Estimates, from a fitted model

# ML-estimated bandgap [electronvolts]; ML-estimated heat of formation [eV/atom]; ML-estimated bulk modulus [GPa]
PbBi₅KO₉: 2.58, -1.29, 37.1
ZnAsO: 1.77, -1.05, 68
Li0.85H0.15NbO3: 3.80, -2.72, 118
LiZnP0.83As0.17O4: 5.80, -2.39, 67
CsPbBr₂.₃Cl₀.₇: 2.46, -1.48, 16.1
InCl₃: 5.10, -1.40, 13.4
Bi2Se0.89S0.11I2O11: 3.67, -0.83, 50.0
CsB₃As₂S₁₀: 2.77, -0.52, 15.3
Sb₀.₂₆Bi₀.₇₄SeI: 1.35, -0.34, 23.0
NaCuPSe3: 1.96, -0.51, 28.8
V₂Ba₀.₀₆Sr₀.₉₄S₈Se: 1.40, -0.92, 26.6
K₀.₈₅Rb₀.₁₅LuSe₂: 3.21, -1.93, 41.1
Co₀.₁Ru₀.₉O₂: 0.53, -1.11, 267
GaSSi: 1.99, -0.70, 36.2
YbHO (Fm-3m, no. 225): 1.37, -2.17, 81
K2Ag4Pt3P12O24: 3.34, -1.90, 37.7